Estimates, from a fitted model

For each compound: ML-estimated microhardness [gigapascals]; ML-estimated highest phonon frequency [wavenumbers]
orthorhombic aluminum vanadium phosphide AlV$_{0.84}$P$_{0.16}$ [Cmmm] is 6.2 470
CrMnFe0.3Ga0.7CoNi is 3.2 296
Yb$_{2}$Pd$_{17}$ intermetallic is 1.5 213
aluminum indium sulfide Al$_{5}$In$_{3}$S$_{12}$ is 3.5 498
Au$_{6}$Ru$_{5}$SnMgHo$_{2}$ is 4.1 259
K9BiSe6 is 0.73 194
Al$_{16}$Ta$_{6}$Co$_{7}$ intermetallic is 10 470
magnesium gold aluminum carbide Mg$_{2}$Au$_{5}$AlC$_{2}$ is 3.5 580
vanadium molybdenum silicide V$_{2.8}$Mo$_{0.2}$Si is 12 396
orthorhombic Si$_{2}$Rh$_{2}$O [Cmmm] is 11 623
OHg2Bi2 is 1.0 304
tantalum chromium silicide Ta$_{1.95}$Cr$_{0.05}$Si is 15 428
Ga2Re3 is 7.8 260
Co1.9Cr0.1FeGe is 6.1 267
neodymium sulfide NdS$_{12}$ is 1.2 535
Cr$_{3}$Ni$_{9}$Ge$_{3}$Mo$_{6}$C is 7.4 434
cubic HfNb$_{0.9}$V$_{0.1}$TaMnZrC$_{5}$ [Fm$\bar{3}$m] is 24 733
Tb2Se3 is 2.9 212
tantalum indium carbide Ta$_{2}$InC is 4.5 636
tetragonal bismuth tin selenide BiSn$_{2}$Se$_{4}$ [P4/nnc] is 0.9 198
holmium aluminum carbide HoAl$_{3}$C$_{3}$ is 12 793
copper silicide CuSi is 6.7 383
hexagonal zirconium aluminum telluride Zr$_{2}$AlTe [P6$_{3}$/mmc] is 4.6 354
MnCo3Si is 7.7 402